Estimates, from a fitted model

Columns: ML-estimated E_g [eV]; ML-estimated thermal conductivity [W/(cm K)]; ML-estimated Debye θ [kelvins]; ML-estimated volume per atom [Å³/atom]
Cu13MoP3S16 is 1.86, 0.0191, 315, 17.75
BaMg2As2 is 1.55, 0.0495, 318, 26.9
CsDyF4 is 9.99, 0.0173, 235, 18.58
MgTl2GeS4 is 2.40, 0.0068, 186, 24.6
Li2Ti0.5Ge0.5TeO6 is 3.71, 0.0245, 558, 10.29
CaTePdO6 is 2.06, 0.059, 408, 12.79
RbSbP2S6 [P21] is 2.87, 0.0089, 197, 25.4
Pr8C20O19 is 3.52, 0.0347, 345, 13.30